Machine-learning estimates, not calculations

Crystal, Method, Remark, Work of separation [J/m²]
Pm-3m YbIn(100) on P63/mmc Pt2Si3(10-10), surrogate r²SCAN+rVV10, -, 2.5
IrSi(101) on top of Nb(100), surrogate r²SCAN+rVV10, -, 4.4
Pnnm CuSe2(010) on P21212 Pd7Se4(010), surrogate r²SCAN+rVV10, -, 1.3
VTc(111) on top of SrPd5(10-10), surrogate r²SCAN+rVV10, -, 4.5
Cu3NbS4(100) on top of Sr4As2O(001), surrogate r²SCAN+rVV10, -, 1.1
AgSbF6(110) on top of HoAuSn(110), surrogate r²SCAN+rVV10, -, 2.9
Ti2InN(0001) on top of Li(110), surrogate r²SCAN+rVV10, -, 2.2
YAg(110) on top of Pa(110), surrogate r²SCAN+rVV10, -, 2.6
Ga(010)/AlPO4(10−12), surrogate r²SCAN+rVV10, this method failed a lab check: a work of adhesion's change between two substrates, 0.4
P42/mnm IrO2(100) on Pnma Pd3B(001), surrogate r²SCAN+rVV10, -, 2.4
TaB(010) on top of LiH(100), surrogate r²SCAN+rVV10, this method failed a lab check: work of separation, 1.8
Y3Ge5(011) on top of PdGe(011), surrogate r²SCAN+rVV10, -, 1.8
Nb3Ge(100) on top of RbI(100), surrogate r²SCAN+rVV10, this method failed a lab check: work of separation, 0.8
Fm-3m TiC(100) on Pm-3m MgPd(110), surrogate r²SCAN+rVV10, -, 1.9
Co2Si(001) on top of BaAg5(0001), surrogate r²SCAN+rVV10, -, 2.2
Ag(100) on top of YPt3(111), surrogate r²SCAN+rVV10, -, 2.6